1. KSr2NbO4 (I4/mcm), (100) facet: ML-r2SCAN surface energy 0.5 J/m2
2. In2AlCrS6 (C2/c): ML-r2SCAN predicted band gap 1.5 eV